Values estimated by a neural network for materials that may not exist (not first-principles results)

[ML-DFT-r2SCAN] AuCu₂TaTe₂S₂ in Cmm2: shear modulus G = 20.1 GPa